These calculated values have been blurred a little, so none is exact.

Here the conduction band discontinuity ΔE$_c$ (positive if higher in VFeSb) for AlGa$_3$N$_4$(010) [wurtzite (11-20)] with a VFeSb(110) overlayer is given by approximate r2SCAN+rVV10 with HSE06 band edges as -0.47 eV.
Approximate r2SCAN (Ansatz, on a learned potential's structure, grain ang: 15, mesh ang: 32, relaxed ang: 10) puts the segregation energy per defect for a Σ5(310) grain boundary in Mo with C at interstitial site 1, O at interstitial site 2 and substitutional C at the tight site at about -2.31 eV.
Turning to a defect pair of a gallium-for-indium substitution and an indium vacancy in bixbyite diindium trioxide (Ia$\bar{3}$, No. 206), the approximate HSE06 metastable (2-/3-) CTL below the CBM amounts to 0.16 eV.
For reference, the approximate PBE0 (4+/3+) CTL above the VBM for La on Hf's site next to N on O's site in monoclinic HfO2 (P21/c) (remark: La_Hf–N_O(+4) may not be converged; the host may rearrange around La_Hf–N_O(+3); the host may rearrange around La_Hf–N_O(+4)) is 1.12 eV.
For C migration by the interstitial mechanism in AlAs (F-43m, zinc-blende, charge 0, unpaired electrons: 2) (remark: The search reached its limit of time before it had tried every likely hop, so a lower path is likelier than usual; If the spin changes on the way, to 0 unpaired electrons, the barrier in r2SCAN could be as low as 0.93 eV; If the spin changes on the way, to 0 unpaired electrons, the barrier in HSE06 could be as low as 0.80 eV), the 3D migration energy barrier E$_m$ expected from approximate HSE06 is about 1.3 eV.
The value we adopt for the approximate r2SCAN+rVV10 work of separation per unit area of SnF$_3$(111)/ilmenite-type CaSnO$_3$(01$\bar{1}$2) is 1.51 J/m2.
For the lowest calculated energy vs. the NN pair (charge +3, separation 4.56 Å) for a defect pair of a chlorine-for-oxygen substitution and an oxygen vacancy in zinc monoxide, the approximate r2SCAN value is -0.04 eV.
[approximate r2SCAN+rVV10 with HSE06 band edges] The valence band discontinuity ΔE$_v$ (positive if higher in Ag$_2$ZnSnS$_4$) for K$_2$Pt(110) with an Ag$_2$ZnSnS$_4$(001) overlayer is -0.95 eV.
The entry for substitutional Te on Ge or Si sites at the Ge/Si(111) interface (1.95×10¹⁴ per cm²) records the approximate r2SCAN total energy with the impurity replacing Si in the interior of Si minus that with it at the main interface site as 0.0 eV.
According to approximate r2SCAN+rVV10 with HSE06 band edges, the conduction band discontinuity ΔE$_c$ (positive if higher in Ca$_3$WO$_6$) for cubic CdS(110) with a Ca$_3$WO$_6$(10$\bar{1}$) overlayer equals 1.81 eV.
Next is argon interstitial migration in bulk 2H-tungsten(IV) selenide (P6$_3$/mmc, No. 194, net charge 0) (remark: r2SCAN's barrier changed by -0.32 eV from the smaller supercell to the larger, so it may not be converged in the cell's size), where approximate r2SCAN puts the E$_{mig}$ within the (0 0 1) plane at about 2.22 eV.
Our approximate HSE06 estimate of the (1-/3-) CTL above the VBM for a defect pair of a carbon-for-oxygen substitution and a lanthanum-for-zirconium substitution in monoclinic zirconium(IV) oxide (P2$_1$/c, No. 14) is 3.87 eV.
The approximate HSE06 number for the metastable (0/1-) CTL above the VBM of a defect pair of a carbon-for-oxygen substitution and a magnesium-for-hafnium substitution in ordered Hf$_{0.5}$Zr$_{0.5}$O$_2$ (Pc, No. 7, an ordered alloy) is about 3.6 eV.
What does approximate r2SCAN+rVV10 with HSE06 band edges give for the valence band discontinuity ΔE$_v$ (positive if higher in PdS$_2$) of an In2Se3-oct/PdS$_2$ heterobilayer (remark: this method failed a lab check: barrier for holes)? 0.6 eV.
The binding energy E$_b$ (energy released on pairing) for (F$_{\mathrm{Te}}$–V$_{\mathrm{Cd}}$)$^{1+}$ formed from F$_{\mathrm{Te}}^{1+}$ + V$_{\mathrm{Cd}}^{0}$ obtained with approximate HSE06 for a defect pair of a fluorine-for-tellurium substitution and a cadmium vacancy in cadmium(II) telluride is about 0.46 eV.
With approximate r2SCAN, the lowest calculated energy vs. the NN pair (charge 0, separation 4.5 Å) for a defect pair of an aluminum-for-zirconium substitution and a fluorine-for-oxygen substitution in ordered Hf$_{0.5}$Zr$_{0.5}$O$_2$ (Pc, No. 7, an ordered alloy) is about 0.32 eV.
Approximate r2SCAN 3D migration energy barrier E$_m$ for Zr migration by the interstitial mechanism in BN (F-43m, zinc-blende, charge +2): 3.92 eV.
Evaluating the partition energy E$_{part}$ (in In$_{0.5}$Al$_{0.5}$As − in In$_{0.5}$Ga$_{0.5}$As) for Te_As at the In$_{0.5}$Al$_{0.5}$As/In$_{0.5}$Ga$_{0.5}$As(001) interface (1.44×10¹⁴ per cm²) with approximate HSE06 gives about 0.2 eV.
